{"formula": "intermetallic LaAu9Zn2", "sg": "Fm-3m, no. 225", "xc": "ML-DFT-r2SCAN", "ε2 at 1 eV excluding the intraband (Drude) term": 50}
{"formula": "Sr2Ni2Ir", "sg": "C2/c", "xc": "ML-DFT-r2SCAN", "ε2 at 1 eV excluding the intraband (Drude) term": 26}
{"formula": "Ca6In2BF", "sg": "Fm-3m, no. 225", "xc": "ML-DFT-r2SCAN", "ε2 at 1 eV excluding the intraband (Drude) term": 6}
{"formula": "ZnCuAu4", "sg": "C2/m", "xc": "ML-DFT-r2SCAN", "ε2 at 1 eV excluding the intraband (Drude) term": 16}
{"formula": "PNi2As", "sg": "Fm-3m, no. 225", "xc": "ML-DFT-r2SCAN", "ε2 at 1 eV excluding the intraband (Drude) term": 32}
{"formula": "cerium scandium germanide CeScGe3", "sg": "P6_3/mmc, no. 194", "xc": "ML-DFT-r2SCAN", "ε2 at 1 eV excluding the intraband (Drude) term": 27}
{"formula": "tantalum manganese ruthenium germanide TaMnRuGe", "sg": "F-43m, no. 216", "xc": "ML-DFT-r2SCAN", "ε2 at 1 eV excluding the intraband (Drude) term": 1.1}
{"formula": "lacunar spinel AlMo4S8", "sg": "F-43m, no. 216", "xc": "ML-DFT-r2SCAN", "ε2 at 1 eV excluding the intraband (Drude) term": 0.8}
{"formula": "intermetallic Al4Sn3", "sg": "R-3m, no. 166", "xc": "ML-DFT-r2SCAN", "ε2 at 1 eV excluding the intraband (Drude) term": 62}
{"formula": "intermetallic Mg3Ir8Ga", "sg": "R3m, no. 160", "xc": "ML-DFT-r2SCAN", "ε2 at 1 eV excluding the intraband (Drude) term": 48}
{"formula": "RhAgGe4", "sg": "Cmmm", "xc": "ML-DFT-r2SCAN", "ε2 at 1 eV excluding the intraband (Drude) term": 33}
{"formula": "PbBi8Sb4As3", "sg": "R3m", "xc": "ML-r²SCAN+rVV10", "ε2 at 1 eV excluding the intraband (Drude) term": 63}
{"formula": "Hf2Zr2N3", "sg": "C2/m", "xc": "ML-DFT-r2SCAN", "ε2 at 1 eV excluding the intraband (Drude) term": 32}
{"formula": "MgRh6Bi4", "sg": "P-6m2", "xc": "ML-DFT-r2SCAN", "ε2 at 1 eV excluding the intraband (Drude) term": 32}
{"formula": "intermetallic Sr2Cu3IrGa4", "sg": "P-4m2, no. 115", "xc": "ML-DFT-r2SCAN", "ε2 at 1 eV excluding the intraband (Drude) term": 41}
{"formula": "titanium ruthenium germanide TiRuGe", "sg": "Cmm2, no. 35", "xc": "ML-DFT-r2SCAN", "ε2 at 1 eV excluding the intraband (Drude) term": 28}
{"formula": "Be12SiB6", "sg": "Cm", "xc": "ML-DFT-r2SCAN", "ε2 at 1 eV excluding the intraband (Drude) term": 18}
{"formula": "calcium lanthanum yttrium telluride Ca2LaY5Te8", "sg": "P4/mmm, no. 123", "xc": "ML-r²SCAN+rVV10", "ε2 at 1 eV excluding the intraband (Drude) term": 3.1}
{"formula": "AgInSe2", "sg": "P3m1", "xc": "ML-r²SCAN+rVV10", "ε2 at 1 eV excluding the intraband (Drude) term": 2.0}
{"formula": "Ca3CoAl3Ge2", "sg": "P-62m", "xc": "ML-DFT-r2SCAN", "ε2 at 1 eV excluding the intraband (Drude) term": 19}
{"formula": "CuAsSe", "sg": "Pnma, no. 62", "xc": "ML-r²SCAN+rVV10", "ε2 at 1 eV excluding the intraband (Drude) term": 9}
{"formula": "ScZr5Al2", "sg": "Pbam", "xc": "ML-DFT-r2SCAN", "ε2 at 1 eV excluding the intraband (Drude) term": 49}
{"formula": "intermetallic Sr2Pd4InSn3", "sg": "P-4m2, no. 115", "xc": "ML-DFT-r2SCAN", "ε2 at 1 eV excluding the intraband (Drude) term": 30}
{"formula": "intermetallic Ga7Sn4IrPt12", "sg": "P4/mmm, no. 123", "xc": "ML-DFT-r2SCAN", "ε2 at 1 eV excluding the intraband (Drude) term": 37}
{"formula": "intermetallic Mn12Bi3Mo8Pd4", "sg": "P3m1, no. 156", "xc": "ML-DFT-r2SCAN", "ε2 at 1 eV excluding the intraband (Drude) term": 43}
{"formula": "beryllium gallium cobalt antimonide BeGa2Co5Sb3", "sg": "P4/mmm, no. 123", "xc": "ML-DFT-r2SCAN", "ε2 at 1 eV excluding the intraband (Drude) term": 24}
{"formula": "intermetallic Ti6Co10Cu3Ni12", "sg": "P-4, no. 81", "xc": "ML-DFT-r2SCAN", "ε2 at 1 eV excluding the intraband (Drude) term": 47}
{"formula": "Ba2Ga2Al", "sg": "C2/m", "xc": "ML-DFT-r2SCAN", "ε2 at 1 eV excluding the intraband (Drude) term": 21}
{"formula": "Nb4SnC2Ga", "sg": "Ama2, no. 40", "xc": "ML-DFT-r2SCAN", "ε2 at 1 eV excluding the intraband (Drude) term": 35}
{"formula": "Sc4Rh2MgGa", "sg": "R-3m", "xc": "ML-DFT-r2SCAN", "ε2 at 1 eV excluding the intraband (Drude) term": 28}
{"formula": "NbMnCGe", "sg": "F-43m, no. 216", "xc": "ML-DFT-r2SCAN", "ε2 at 1 eV excluding the intraband (Drude) term": 39}
{"formula": "intermetallic BaAgW", "sg": "P-62m, no. 189", "xc": "ML-DFT-r2SCAN", "ε2 at 1 eV excluding the intraband (Drude) term": 24}